Surrogate-model predictions

rutile TiO2 [P42/mnm], complex of a Hf atom occupying a Ti site and Si in place of one Ti atom; ML-predicted HSE06; charge-conserving binding energy for Hf_Ti(0) + Si_Ti(+1) → Hf_Ti–Si_Ti(+1): 0 eV
BN [F-43m], Mg_B substitutional defect next to substitutional C on the B site; estimated HSE06; defect-pair binding energy for C_B(+1) + Mg_B(-1) → C_B–Mg_B(0): 1.15 eV
SiGe, ordered as zinc blende (the real alloy is random), interstitial Li next to interstitial N; ML-predicted HSE06; energy released by the reaction Li_i(+1) + N_i(-1) → Li_i–N_i(0): 0.96 eV
HfZrO4 [Pc], nearest-neighbour pair of one Li atom in an interstitial position and W at a site normally held by Hf, an ordered alloy; ML-HSE06; energy lowering upon pairing, W_Hf(-2) + Li_i(+1) → W_Hf–Li_i(-1): 0.76 eV
baddeleyite-type HfO2, Ca on Hf's site next to interstitial Co; ML-HSE06; neutral-state association energy: 5.88 eV
crystalline InGaZnO4, with Ga and Zn ordered in rows, 1NN complex of one Fe atom in place of a host Ga atom with the Cd_Zn substitutional defect; surrogate HSE06; binding energy of the complex formed via Cd_Zn(+1) + Fe_Ga(+1) → Cd_Zn–Fe_Ga(+2): -0.05 eV
α-quartz SiO2 [P3221], single K atom replacing Si paired with substitutional Hf on the Si site at nearest-neighbour distance; estimated HSE06; binding energy (positive if they attract) (Hf_Si(0) + K_Si(-1) → Hf_Si–K_Si(-1)): 1.18 eV
wurtzite GaN, complex of Ag at a Ga site and Li in place of one Ga atom; surrogate HSE06; binding energy, neutral complex from neutral partners: 1.19 eV
monoclinic ZrO2 [P21/c], complex of a single Ca atom replacing Zr and Ba substituting for Zr at nearest-neighbour separation; estimated HSE06; binding energy of the neutral pair: 1.46 eV
zinc-blende AlAs, Be on Al's site next to P on Al's site; estimated HSE06; binding energy (positive if they attract) (Be_Al(-1) + P_Al(0) → Be_Al–P_Al(-1)): 0.12 eV
B1 MgO, one Hf atom in place of a host Mg atom with substitutional Ga on the Mg site as its nearest neighbour; surrogate HSE06; fixed-charge binding energy (q = +3): -0.71 eV
diamond cubic Si [Fd-3m], Te_Si substitution paired with interstitial Na; ML-HSE06; binding energy (positive if they attract) (Te_Si(+2) + Na_i(+1) → Te_Si–Na_i(+3)): -0.74 eV
zinc-blende GaAs, Cl_As substitution paired with substitutional Sc on the Ga sublattice; ML-HSE06; fixed-charge binding energy (q = 0): 0.54 eV
zinc-blende GaP [F-43m], Sr_Ga-N_i complex; ML-estimated HSE06; energy gain upon Sr_Ga(0) + N_i(+1) → Sr_Ga–N_i(+1): 0.74 eV
bixbyite Y2O3, one Ge atom in place of a host Y atom in the first coordination shell of a single Mn interstitial; ML-HSE06; binding energy (positive if they attract) (Ge_Y(+1) + Mn_i(+2) → Ge_Y–Mn_i(+3)): 0.35 eV
monoclinic Ga2O3, fluorine on the oxygen site beside substitutional copper on the gallium sublattice; ML-HSE06; binding energy in the neutral charge state: 3.51 eV
4H-SiC, nearest-neighbour pair of the Sn_Si substitutional defect and a single La atom replacing C; estimated HSE06; stabilization energy of the pair in La_C(0) + Sn_Si(0) → La_C–Sn_Si(0): 0.35 eV
cubic InP [F-43m], Zr occupying one In site next to the Se_P substitutional defect; ML-predicted HSE06; binding energy (positive if they attract) (between neutral defects): -0.38 eV
cuprite Cu2O, C on O's site next to Ga on Cu's site; ML-estimated HSE06; binding energy of the 0 complex: 1.91 eV
zinc-blende GaSb [F-43m], Na replacing a Ga atom paired with a V_Ga vacancy; surrogate HSE06; association energy for Na_Ga(0) + v_Ga(-1) + h⁺ → Na_Ga–v_Ga(0): 1.04 eV
alpha-Al2O3 [R-3c], substitutional Y on the Al site directly beside W at a site normally held by Al; ML-HSE06; association energy for W_Al(+2) + Y_Al(0) → W_Al–Y_Al(+2): 0.14 eV
2H-WS2 [P63/mmc], sodium on the tungsten site beside cadmium replacing a tungsten atom; surrogate HSE06; neutral-state association energy: 1.59 eV
wurtzite ZnO, P_O-Si_Zn pair; estimated HSE06; binding energy (positive if they attract) (P_O(0) + Si_Zn(+2) → P_O–Si_Zn(+2)): 0.24 eV
wurtzite AlN [P63mc], As on N's site next to interstitial vanadium (V, which isn't a vacancy); ML-HSE06 hybrid DFT; pair binding energy (isolated defects minus complex) for neutral defects: 0.61 eV